Compound  Space group  Case  Functional  Remark  Result
WTaLiO<sub>6</sub>  P4<sub>2</sub>nm  (110)-oriented surface  ML-r2SCAN meta-GGA  -  ionization potential 7.94 eV
WHf<sub>6</sub>O<sub>6</sub>N<sub>6</sub>  R-3  (0001)-oriented surface, from the bulk band edges  ML-HSE06 hybrid DFT  -  ionization potential 6.69 eV
Mg<sub>0.85</sub>Ta<sub>0.15</sub>O<sub>1.225</sub> glass  -  -  ML-r2SCAN+rVV10  a learned potential made the glass  formation energy -2.95 eV/atom
As<sub>28</sub>Bi<sub>15</sub>Ge<sub>22</sub>Si<sub>35</sub> glass  -  -  ML-r2SCAN meta-GGA  a learned potential made the glass  static relative permittivity ε<sub>r</sub> 20.7
magnesium selenide  P6<sub>3</sub>mc  vacancy-mediated magnesium self-diffusion, ion charge: 2, path: the easiest  ML-r2SCAN+rVV10 on a learned potential's paths  -  migration energy 0.74 eV
dipotassium peroxide  P6<sub>3</sub>/mmc  (10-10)-oriented surface  ML-r2SCAN meta-GGA  -  ionization potential 1.83 eV
CrSiTeO<sub>8</sub>  P2<sub>1</sub>/c  -  ML-r2SCAN+rVV10  -  G-modulus 32.9 GPa
SnOHBr  Cmc2<sub>1</sub>  (010)-oriented surface, from the bulk band edges  ML-r2SCAN+rVV10  -  ionization potential 6.00 eV